Estimated by a model fitted to DFT

Calculations on the zircon-type HfSiO₄(110)/orthorhombic ThSe₂(100) interface with ML-predicted r2SCAN+rVV10 yield an interface separation energy of 0.75 J/m2. With ML-predicted r2SCAN+rVV10, we obtain for Pmmn Cu3Sn(001) on Fm-3m CoSi2(111) an interface separation energy of 1.81 J/m2. Calculations on the trigonal MgBe₂N₂(0001)/cubic SrMnO₃(111) interface with ML-predicted r2SCAN+rVV10 yield an interface separation energy of 1.25 J/m2. With ML-predicted r2SCAN+rVV10, we obtain for the orthorhombic TiSi(001)/triclinic Te₃SeO₈(001) interface (remark: this method failed a lab check: work of separation) an interface separation energy of 1.08 J/m2. With ML-predicted r2SCAN+rVV10, we obtain for the cubic Mo₃Ga(111)/orthorhombic BaH₂(001) interface (remark: this method failed a lab check: work of separation) an interface separation energy of 2.04 J/m2. Calculations on Ce(001) in contact with brookite-type TiO₂(001) with ML-predicted r2SCAN+rVV10 (remark: this method failed a lab check: a work of adhesion's change between two substrates) yield a work of interfacial separation per unit area of 2.38 J/m2. Calculations on the kagome CoSn(10-10)/1T'-MoTe₂(001) interface with ML-predicted r2SCAN+rVV10 yield an interface separation energy of 0.94 J/m2. Calculations on Pb(001) in contact with YTaO₄(010) with ML-predicted r2SCAN+rVV10 (remark: this method failed a lab check: a work of adhesion's change between two substrates) yield a work of interfacial separation per unit area of 0.4 J/m2. With ML-predicted r2SCAN+rVV10, we obtain for Pm-3m TbZn(100) on R-3m BaTiF6(11-20) (remark: this method failed a lab check: work of separation) an interface separation energy of 1.72 J/m2. Calculations on Ca(111) in contact with V-terminated VB₂(0001) with ML-predicted r2SCAN+rVV10 (remark: this method has passed no lab check, and failed one on pairs that react) yield a work of interfacial separation per unit area of 2.13 J/m2. With ML-predicted r2SCAN+rVV10, we obtain for the C15 YPt₂(111)/cubic Fe(100) interface an interface separation energy of 3.27 J/m2. With ML-predicted r2SCAN+rVV10, we obtain for Rh(001) on YB2(10−11) (aluminium diboride structure) (remark: this method has passed no lab check, and failed one on pairs that react) a work of interfacial separation per unit area of 4.44 J/m2.